Estimates for ideal, clean interfaces

Nb3B2(100)/AlB2(0001) by ML-predicted r2SCAN+rVV10 -> separation work 4.56 J/m²